rhombohedral Sc3GaO6 (R-3); ML-DFT (r2SCAN); highest polar longitudinal frequency 729 cm-1